# Machine-learning estimates for possibly hypothetical materials

When Fe_i in Al6Fe4MnCd4S20 (#5) is calculated with ML-HSE (remark: further charges may be stable), the (0/+1) charge transition level above the VBM is 1.92 eV.
We ran ML-r2SCAN+rVV10 with HSE06 band edges on Te_Sb in KSb (#14) (remark: further charges may be stable) and found that its (0/+1) charge transition level above the VBM is 0.61 eV.
When Sn_In in AlInAg2Te4 (#82) is calculated with ML-HSE (remark: further charges may be stable), the (0/+1) charge transition level above the VBM is 0.98 eV.
We ran ML-DD-RSH-CAM on V_Se in Sc2Se3O10 (#14) (remark: further charges may be stable) and found that its (0/+1) charge transition level above the VBM is 3.38 eV.
When In_Al in AlGa3P4 (#121) is calculated with ML-r2SCAN with HSE06 band edges (remark: further charges may be stable), the (0/+1) charge transition level above the VBM is 0.01 eV.
When Cr_Cd in CdSiAsP (#9) is calculated with ML-r2SCAN with HSE06 band edges (remark: further charges may be stable), the (0/+1) charge transition level above the VBM is 0.29 eV.
We ran ML-r2SCAN with HSE06 band edges on In_Bi in Bi2Rb4O5 (#8) (remark: further charges may be stable) and found that its (0/+1) charge transition level above the VBM is 0.98 eV.
We ran ML-r2SCAN with HSE06 band edges on Al on Zn's site in Ag2ZnSiSe4 (I-4) (remark: further charges may be stable) and found that its (0/+1) charge transition level above the VBM is 1.94 eV.
We ran ML-HSE on N_S in In2Mg2S5 (#160) (remark: further charges may be stable) and found that its (0/+1) charge transition level above the VBM is 0.40 eV.
When P_Ga in Ga2PAs (#122) is calculated with ML-HSE (remark: further charges may be stable), the (0/+1) charge transition level above the VBM is 1.03 eV.
When Eu on Dy's site in RbDyS2 (R-3m) is calculated with ML-HSE (remark: further charges may be stable; 4f levels left out), the (0/+1) charge transition level above the VBM is 0.05 eV.
We ran ML-r2SCAN with HSE06 band edges on In_Cd in CdBeSi2P4 (#82) (remark: further charges may be stable) and found that its (0/+1) charge transition level above the VBM is 2.04 eV.